Values estimated by a neural network for possibly hypothetical materials (not first-principles results).

With ML-DFT-r2SCAN, we obtain for amorphous SiO2-SrO-Al2O3-TiO2 (29.6 mol% SrO, 5.8 mol% Al2O3 and 4.2 mol% TiO2, balance SiO2) (remark: a learned potential made the glass) a predicted E_g (with band tails) of 3.65 eV.